A fitted model's guesses for known or invented materials.

| Crystal | Space group | Case | Method | Ionization energy [eV] |
|---|---|---|---|---|
| NaLiSb2S4 | C2 | (001) surface, from the bulk band edges | ML-hybrid DFT (HSE06) | 4.80 |
| Rb3KCu2P2 | No. 6 | (031) facet, from the bulk band edges | ML-r²SCAN+rVV10 | 2.02 |
| Na2SrZn2O4 | No. 12 | (100) facet, from the bulk band edges | ML-hybrid DFT (HSE06) | 4.96 |
| NaTlGa2Cl8 | R-3 | (21-31) surface, from the bulk band edges | ML-r²SCAN+rVV10 | 7.96 |
| Ba2PtO3 | No. 71 | (001) facet, from the bulk band edges | ML-hybrid DFT (HSE06) | 2.70 |
| Ba8CS6 | No. 225 | (100) facet, from the bulk band edges | ML-hybrid DFT (HSE06) | 3.18 |
| zinc gallium telluride | No. 227 | (100) facet, from the bulk band edges | ML-hybrid DFT (HSE06) | 5.46 |
| aluminum telluride | No. 14 | (100) facet, from the bulk band edges | ML-hybrid DFT (HSE06) | 5.75 |
| double perovskite Sr2YSbO6 | - | (001) facet, from the bulk band edges | ML-DFT (r2SCAN) | 5.10 |
| β-lanthanum disulfide | - | (010) facet, from the bulk band edges | ML-hybrid DFT (HSE06) | 5.92 |
| Rb3TiPt2S12 | No. 81 | (120) facet, from the bulk band edges | ML-hybrid DFT (HSE06) | 5.39 |
| CsFrO | I4/mmm | (110) surface, from the bulk band edges | ML-r²SCAN+rVV10 | 1.94 |
| LiSr2AsSe | No. 194 | (11-24) facet, from the bulk band edges | ML-hybrid DFT (HSE06) | 3.58 |
| Ag4Te3SeN4O20 | P-1 | (111) surface, from the bulk band edges | ML-hybrid DFT (HSE06) | 7.08 |
| TaBO4 | I41/amd | (101) surface, from the bulk band edges | ML-hybrid DFT (HSE06) | 8.12 |
| RaAgSeF | No. 186 | (21-30) facet, from the bulk band edges | ML-DFT (r2SCAN) | 4.19 |
| Lu2ZnGa2O7 | No. 186 | (21-30) facet, from the bulk band edges | ML-hybrid DFT (HSE06) | 6.81 |
| RbHTeOF4 | No. 4 | (001) facet, from the bulk band edges | ML-hybrid DFT (HSE06) | 8.19 |
| Tl2CaThSe4 | No. 10 | (001) facet, from the bulk band edges | ML-r²SCAN+rVV10 | 4.06 |
| Na2OsF7 | No. 147 | (10-10) facet, from the bulk band edges | ML-DFT (r2SCAN) | 6.90 |
| C8H12HgN2S2 | No. 2 | (001) facet, from the bulk band edges | ML-r²SCAN+rVV10 | 5.64 |
| vanadyl molybdate | No. 31 | (210) facet, from the bulk band edges | ML-hybrid DFT (HSE06) | 8.01 |
| Rh2O3(II)-type indium oxide | - | (111) facet, from the bulk band edges | ML-DFT (r2SCAN) | 7.03 |
| CaLa2SnO6 | No. 146 | (01-12) facet, from the bulk band edges | ML-r²SCAN+U | 5.08 |